Estimates, from a fitted model

For each compound: ML-estimated volume per atom [Å³]; ML-estimated thermal conductivity λ [W/(m K)]; ML-estimated Debye temperature θ_D [K]; ML-estimated melting point [K]
RbTlF4 | 17.23, 1.36, 190, 855
Al0.23Cr0.6Fe1.98O4 | 10.37, 6.4, 580, 1822
LaCuSe0.29S0.71O | 17.27, 1.90, 310, 1721
Be2Se7O6 [Pnnm] | 18.37, 3.71, 240, 718
Mg0.25Cd1.75SeO3F2 | 13.94, 1.40, 280, 1093
Sr2CoO2F3 | 13.79, 2.35, 350, 1524
Cs3Ta2O11 | 18.71, 1.09, 190, 1100
Pt4Ag7N16H12W16O6 | 11.31, 7.1, 300, 1388
Ga3Se3I | 27.8, 1.17, 190, 1060
Ca1.82Nd0.1O0.96S0.12 | 22.1, 3.51, 400, 1715
ScPd2Si | 15.41, 12.0, 300, 1734
Li2CoSiO4 | 10.26, 4.28, 610, 1523
Ca2H2Se2O9 | 12.75, 1.92, 380, 1014
KLa3SiGe2Se11 | 27.6, 0.68, 210, 1237
CePt2 | 19.33, 9.7, 220, 2130
Ag2SnHg0.79Mg0.21Se4 | 27.2, 0.452, 160, 1007
GdH5C4WN2O7 | 11.83, 1.96, 290, 765
Sr11Re4O24 | 14.10, 1.71, 370, 1993
KMgNdO3 | 14.61, 3.01, 440, 1843
Cs2As2O5F2 [C2/c] | 19.27, 1.04, 200, 758
ZnZrO3 | 11.49, 4.60, 500, 1924
Li2Dy2Ge3 [Cmcm] | 19.12, 5.9, 330, 1549
K2CeSnSe5 | 30.4, 0.81, 180, 1127
ZrTl2Se3 | 27.7, 0.62, 160, 1163